Estimated by a model fitted to DFT

formula  symmetry  case  functional  result
4H-silicon carbide  -  Cu_i-Cr_i complex  surrogate HSE06  binding energy (positive if they attract) (Cr_i(+2) + Cu_i(+1) → Cr_i–Cu_i(+3)) -0.46 eV
monoclinic hafnia  -  Cr_i-As_O complex  ML-predicted HSE06  binding energy (positive if they attract) (between neutral defects) 2.37 eV
wurtzite GaN  P63mc  Nb on Ga's site next to interstitial Ga  surrogate HSE06  binding energy (positive if they attract) (between neutral defects) 1.57 eV